ML-r2SCAN and HSE06 predicts that La2EuIn3As9O22F (space group P21/c, monoclinic) has a static εr of 11.

ML-optB86b-vdW predicts that K2VAsSe2S3 (space group P21/m, monoclinic) has an estimated band gap of 0.9 eV.